rhombohedral K2TlBiCl6 (space group No. 146) by ML-r2SCAN+rVV10 -> hole mass 0.74 m_e
orthorhombic Cs9K2Rb3SnF20 (space group No. 65) by ML-r²SCAN -> hole mass 8.5 m_e
monoclinic Cs2KNa3AgAs3Au2 (space group No. 11) by ML-r2SCAN+rVV10 -> hole mass 0.96 m_e
monoclinic CaGa4S8 (space group No. 12) by ML-r²SCAN -> hole mass 1.70 m_e